crystal & space group & case & method & surface energy γ [J/m^2] \\
\hline
Tl$_2$BaTe$_2$ & R$\bar{3}$m, rhombohedral & (0001) facet & ML-r2SCAN meta-GGA & 0.10 \\